Surrogate-model predictions for real and hypothetical materials:

compound  symmetry  case  theory  remark  result
Fe(110) coating on Sr-ended SrZrO3(101)  -  -  ML-r²SCAN+rVV10 with HSE06 band edges  -  electron barrier 1.3 eV
Mn2YKO5  P4/mmm, #123  neutral Vac_O, O-rich  ML-r²SCAN+U  -  formation energy 3.5 eV
Zr2Ga on N-terminated diamond(111)  -  -  ML-r²SCAN with HSE06 band edges  this method failed a lab check  electron barrier 1.8 eV
amorphous Zr51B36Nb13  -  -  ML-r2SCAN meta-GGA  a learned potential made the glass  density 6.4 g/cm³
GaAs/GaP heterostructure, pseudomorphic on GaAs(001)  -  -  ML-HSE06+SOC  this method failed a lab check  hole barrier from the first layer into the second 0.3 eV
amorphous Ge25Si26Se29Te20  -  -  an ML model of a learned potential  -  density 4.1 g/cm³
Ag3Ta  R-3m, #166  -  ML-r2SCAN meta-GGA  -  plasma frequency 6.0 eV
a-(Ga2O3)0.94(Al2O3)0.06  -  -  ML-r2SCAN meta-GGA  a learned potential made the glass  formation energy -2.3 eV/atom
BeK2Cl4  P21/m, #11  -  ML-r²SCAN+rVV10  -  hole mass 2.4 m_e
a-(MgO)0.43(TiO2)0.3(SiO2)0.27  -  -  an ML model of a learned potential  -  density 3.2 g/cm³
HfP  P-6m2  (0001) surface  ML-r2SCAN meta-GGA  -  work function 5.2 eV
ThScSn  I4/mmm  -  ML-GGA-PBEsol  -  shear modulus 37 GPa
InBi3Se6(0001) surface  R3m, #160  -  ML-r²SCAN+rVV10  -  ionization energy 6.1 eV
In3Ta in contact with a-HfSiO4  -  -  ML-r2SCAN meta-GGA  a learned potential made the glass; this method failed a lab check  effective work function 4.3 eV
Pt(111) coating on WO3(001)  -  -  ML-r²SCAN+rVV10  this method failed a lab check  work of separation 0.6 J/m²
Nb3SiSe6  Pnma, #62  niobium–selenium anti-site defect pair, charge: 0  ML-r²SCAN+rVV10  -  energy to exchange two nearby atoms 5.8 eV